# Machine-learning estimates for known or invented materials

- Nb3TeS3 (P6_3/m): ML-r2SCAN+rVV10 plasma frequency 1.71 eV
- YMg2Pd9 (R-3m): ML-r²SCAN plasma frequency 3.60 eV
- Sr6Cu2In (Immm): ML-r²SCAN plasma frequency 1.81 eV
- CuNiCoSe4 (Imma): ML-r²SCAN plasma energy in r2SCAN 2.24 eV